Estimated by a model fitted to DFT

Cmcm TiSi2(021) on P21212 Pd7Se4(010)
functional: ML-r2SCAN+rVV10
work of separation: 2.9 J/m^2

Fd-3m MgCu2(111) on Pm-3m UO3(100)
functional: ML-r2SCAN+rVV10
remark: this method failed a lab check: work of separation
work of separation: 2.5 J/m^2

I4/mcm V5Si3(101) on Fm-3m NaBr(110)
functional: ML-r2SCAN+rVV10
remark: this method failed a lab check: work of separation
work of separation: 0.7 J/m^2

Na(110) on Mo2C(110) (ζ-Fe2N structure)
functional: ML-r2SCAN+rVV10
remark: this method has passed no lab check, and failed one on pairs that react
work of separation: 1.4 J/m^2

Hf3Si2 (110) (P4/mbm)/In (110) (I4/mmm)
functional: ML-r2SCAN+rVV10
work of separation: 2.6 J/m^2

MoO2 (101) (P42/mnm)/Cr2AlC (0001) (P63/mmc)
functional: ML-r2SCAN+rVV10
work of separation: 3.6 J/m^2

AlTi4N3 (0001) (P63/mmc)/Cu3Al (100) (Pmmn)
functional: ML-r2SCAN+rVV10
work of separation: 4.3 J/m^2

Ta (110) (Im-3m)/PbS (100) (Fm-3m)
functional: ML-r2SCAN+rVV10
remark: this method failed a lab check: work of separation
work of separation: 3.1 J/m^2